| formula | theory | remark | result |
|---|---|---|---|
| junction between Ge and GaAs1−xPx (x = 0.1875), (001) orientation, at the in-plane lattice constant of GaAs | ML-HSE06 + SOC | this method failed a lab check | valence band discontinuity ΔEv (positive if higher in Ge) 0.62 eV |
| junction between ZnS1−xTex (x = 0.375) and ZnSe1−xTex (x = 0.125), (001) orientation, at the in-plane lattice constant of Zn0.1875Mg0.8125S | ML-HSE06 + SOC | this method failed a lab check | valence band discontinuity ΔEv (positive if higher in ZnS0.625Te0.375) 0.18 eV |
| In0.25Ga0.75As/In0.125Al0.875As0.25P0.75 on GaP(001) | ML-HSE06 + SOC | this method failed a lab check | valence band discontinuity ΔEv (positive if higher in In0.25Ga0.75As) 1.05 eV |
| junction between InxAl1−xP (x = 0.25) and Ge, (110) orientation, at the in-plane lattice constant of Si0.5Ge0.5 | ML-HSE06 + SOC | this method failed a lab check | valence band discontinuity ΔEv (positive if higher in In0.25Al0.75P) -1.58 eV |